# Output of a DFT surrogate for known or invented materials

[ML-revTPSS] RhNbTa₂ in Fm3̄m: magnetic moment per atom = 0.000 μ_B/atom
[ML-r²SCAN + spin-orbit coupling] GdCe₂LiSi₃N₈ in Cmcm: coefficient α of the linear-in-k spin splitting in the conduction band = 0.0000 eV Å